formula, method, remark, WF_eff [eV]
crystalline Ti3ZnN4 on amorphous ZrO2 with 7 O/nm² between them, ML-DFT (r2SCAN), a learned potential made the glass; this method failed a lab check, 5.01
crystalline Nb3Pt/ZrO2 interface, ML-DFT (r2SCAN), a learned potential made the glass; this method failed a lab check, 3.81